About these data: all values are estimated by a machine-learned model of the named method and are neither calculated nor measured. Some random noise has been added.

Based on ML-hybrid DFT (HSE06), the complex binding energy (energy released on pairing) for neutral pair from neutral constituents for the Hf-H pair (Hf_Ti–H_i) in anatase TiO2 is estimated at 1.07 eV.
The ML-DFT (r2SCAN) functional places the bulk-to-interface segregation energy for aluminum at an interstitial site where Y (hcp) meets Si(001) (remark: an idealized interface) at about -2.44 eV.
We consider a Cr-for-Ga substitution paired with a Se-for-As substitution in zinc-blende gallium arsenide, for which the ML-hybrid DFT (HSE06) binding energy for neutral pair from neutral constituents (energy cost of separating the pair) is 0.0 eV.
In ML-hybrid DFT (HSE06), the binding energy (energy released when two neutral defects form a neutral pair) associated with selenium on the S sublattice immediately neighbouring tantalum substituting for Mo in 1L MoS₂ is about 0.5 eV.
For a system consisting of chlorine in an interstitial position paired with oxygen in an interstitial position in Ge, the ML-hybrid DFT (HSE06) binding energy (positive if they attract) (between neutral defects) is 0.4 eV.
When the Cr–Cr complex (Cr_{Si}–Cr_{Si}) in Si-I is treated with ML-hybrid DFT (HSE06), the binding energy (positive if they attract) (between neutral defects) is 1.9 eV.
In the ML-hybrid DFT (HSE06) description of the cobalt interstitial adjacent to the vanadium interstitial in diamond cubic silicon (Fd-3m), the Eb (positive means attraction) for neutral defects is 1.4 eV.
The binding energy (neutral defects, energy released on pairing) that ML-hybrid DFT (HSE06) assigns to a Pt–vacancy defect pair (Pt_B–V_B) in hexagonal BN is about 5.2 eV.
Entry for the Cr(110)/N-terminated Ti₃AlN(001) interface after the addition of boron at a dose of 4.0e14 cm^-2 (remark: not checked against measurements): ML-DFT (r2SCAN) impurity-modified work of separation = 4.54 J/m².
For the Sb (arsenic type)/Si(111) heterointerface hosting an extra oxygen atom between lattice sites (remark: an idealized interface), we find the ML-DFT (r2SCAN) minimum segregation energy (interface minus semiconductor interior, at the most favourable site) to be -0.2 eV.
The ML-r2SCAN+rVV10 value of the work of separation (relaxed, with the impurity staying on whichever surface gives the lower energy) for Fe(110) on baddeleyite-type ZrO₂(001) with manganese impurities at 7.5e14 cm⁻² trapped beneath the film (remark: this method failed a lab check: a work of adhesion's change between two substrates) is 2.37 J/m².
Property: binding energy E<sub>b</sub> (neutral pair from neutral constituents, positive = bound); system: As on O's site next to interstitial F in monoclinic HfO2 (P21/c); ML-hybrid DFT (HSE06) value: 1.6 eV.
The entry for a substitutional magnesium atom at the Si(001) face beneath a layer of a-ErLaO₃ (remark: an idealized interface; a learned potential made the glass) records the ML-DFT (r2SCAN) best-site segregation energy as -0.9 eV.
Question: For the complex formed when a single scandium interstitial joins a dopant-vacancy complex of composition Ga2V in diamond cubic silicon (remark: all defects neutral), what is the stepwise interstitial binding energy in ML-hybrid DFT (HSE06)? Answer: about 2.7 eV.
